Surrogate-model predictions

Formula & Theory & Remark & Result \\
\hline
HfRu(111) [Pm-3m]/Au(100) [Fm-3m] junction & estimated r2SCAN+rVV10 & - & work of separation per unit area 3.49 J/m² \\
ThS2(001) [Pnma]/K2UO4(001) [I4/mmm] junction & estimated r2SCAN+rVV10 & - & work of separation per unit area 0.7 J/m² \\
Sb(0001) on Mo2C(111) (ζ-Fe2N structure) & estimated r2SCAN+rVV10 & this method has passed no lab check, and failed one on pairs that react & interface separation energy 1.81 J/m² \\
BaZnOS(010) [Cmcm]/LiH(100) [Fm-3m] junction & estimated r2SCAN+rVV10 & - & work of separation per unit area 0.28 J/m² \\
YCo5(11-21) [P6/mmm]/Ni3P(100) [I-4] junction & estimated r2SCAN+rVV10 & - & work of separation per unit area 4.1 J/m² \\
Pt(001)–B-type pentoxide-type Ta2O5(100) interface & estimated r2SCAN+rVV10 & this method failed a lab check: a work of adhesion's change between two substrates & interface separation energy 1.18 J/m² \\
NiAl(110) [Pm-3m]/WS2(0001) [P63/mmc] junction & estimated r2SCAN+rVV10 & this method failed a lab check: work of separation & work of separation per unit area 0.42 J/m² \\
NbRh3(110) [Pm-3m]/NbAu2(10-10) [P6/mmm] junction & estimated r2SCAN+rVV10 & - & work of separation per unit area 5.03 J/m² \\
MgO(100) [Fm-3m]/PbClF(001) [P4/nmm] junction & estimated r2SCAN+rVV10 & - & work of separation per unit area 0.36 J/m² \\
Mo5Si3(100) [I4/mcm]/ThGe(100) [Fm-3m] junction & estimated r2SCAN+rVV10 & - & work of separation per unit area 3.07 J/m² \\
P21/c NdPO4(001) on Fm-3m Mg2Si(110) & estimated r2SCAN+rVV10 & - & work of separation per unit area 1.1 J/m² \\
VH2(111) [Fm-3m]/MgO(100) [Fm-3m] junction & estimated r2SCAN+rVV10 & this method failed a lab check: work of separation & work of separation per unit area 0.52 J/m² \\